Crystal & Space group & Method & Surface energy [J m-2] \\
\hline
(210) cubic Ge3 O8 Sn1 surface & P$\bar{4}$3m & ML-r²SCAN+rVV10 & 1.13 \\